Calculated results with some random noise added

| crystal | symmetry | system | functional | remark | result |
|---|---|---|---|---|---|
| zinc-blende InP | F-43m | indium-site silicon neighboring indium-site silicon (SiIn–SiIn) | approximate HSE06 | - | complex binding energy for EF at the CBM (positive if bound) -0.31 eV |
| wurtzite AlN | P63mc | P_i diffusion, singly negative | approximate r2SCAN | - | 3D migration energy barrier Em 1.64 eV |
| cubic Y2O3 | Ia-3 | N on O's site next to a vacancy of O | approximate HSE06 | N_O–v_O(+6) has rearranged away from the named sites; N_O–v_O(+6) may not be converged; N_O–v_O(+5) may not be converged | (6+/5+) transition level above the valence band 0.26 eV |
| A-La2O3 | - | interstitial hydrogen neighboring lanthanum-site hafnium (H_i–Hf_La) | approximate HSE06 | a level of Hf_La–H_i(-2) may be missing | complex binding energy for Hf_La′ + H_i′ -> (Hf_La–H_i)′′ (positive if bound) 0.04 eV |
| rutile O2Ti | - | titanium-site niobium neighboring titanium-site aluminum (NbTi–AlTi) | approximate HSE06 | sensitive to the host's soft mode | complex binding energy for Al_Ti′ + Nb_Ti^• -> (Al_Ti–Nb_Ti)^× (positive if bound) -0.38 eV |
| diamond-cubic C | Fd-3m | V_C-mediated Sb_C diffusion, singly negative | approximate r2SCAN | r2SCAN's barrier changed by -0.91 eV from the smaller supercell to the larger, so it may not be converged in the cell's size | 3D migration energy barrier Em 10.42 eV |
| diamond cubic Si | Fd-3m | interstitial chlorine neighboring substitutional carbon (Cl_i–C_Si) | approximate HSE06 | - | complex binding energy for EF at the VBM (positive if bound) 0.74 eV |
| monoclinic ZrO2 | P21/c | Ge on Zr's site next to Si on Zr's site | approximate HSE06 | - | complex binding energy for EF at midgap (positive if bound) 0.28 eV |